Wherever a method is named below, the value is a machine-learned estimate of what it would give, not a calculation or measurement. Some random noise has been added.

The table lists the estimated r2SCAN+rVV10 relaxed separation work (lower of the values for leaving the impurity on the film or on the substrate) for a film of W(110) on rock salt-type TiC(110) with an amount of H equivalent to 1 ML at the interface (remark: this method has passed no lab check, and failed one on pairs that react) as 2.8 J/m2.
Question: For a defect pair in diamond with substitutional Y next to La occupying one C site (remark: all defects neutral), what is the binding energy in estimated HSE06? Answer: 2.74 eV.
For reference, the estimated HSE06 pairwise binding energy for one Zr atom in an interstitial position and Cr occupying one Al site on neighbouring sites in Al2O3 (C2/m) (remark: all defects neutral) is 4.1 eV.
The predicted defect-defect binding energy for substitutional Br on the O site directly beside Br substituting for O in rock-salt MgO (remark: all defects neutral), using estimated HSE06, is about -0.3 eV.
For the interface between Li(110) and Nb-ended NbB2(0001) (aluminium diboride structure) containing O at 2.4 atoms per nm² (remark: this method has passed no lab check, and failed one on pairs that react), the estimated r2SCAN+rVV10 relaxed separation work (lower of the values for leaving the impurity on the film or on the substrate) is 2.5 J/m².
The estimated r2SCAN data give the interfacial segregation energy for a single vanadium interstitial at the plane of contact between Pt2Ga3 and Si(111) (remark: an idealized interface) as -1.1 eV.
We report the estimated HSE06 pair binding energy (neutral charge states, negative if unbound) for an extra Hf atom between lattice sites and one Li atom in an interstitial position on neighbouring sites in germanium as about 0.7 eV.
This section concerns one Bi atom in place of a host O atom directly beside a single W interstitial in quartz-type GeO2, whose binding energy (energy released when two neutral defects form a neutral pair) in estimated HSE06 is 2.12 eV.
